Values estimated by a neural network for real and hypothetical materials (not calculations):

When PdCuCr₄Lu₃Se₁₄ (R3m, #160) is calculated with ML-DFT-HSE06, the predicted bandgap energy is 0.00 eV.

We ran ML-DFT-HSE06 on PdBi₂₄Sb₇Te₄₈ (Cm, #8) and found that its predicted bandgap energy is 0.30 eV.

We ran ML-evGW0 on GaVO4 (I41/amd) and found that its predicted bandgap energy is 4.91 eV.

When FePt9Ge2 (P4/mmm) is calculated with ML-DFT-HSE06, the predicted bandgap energy is 0.00 eV.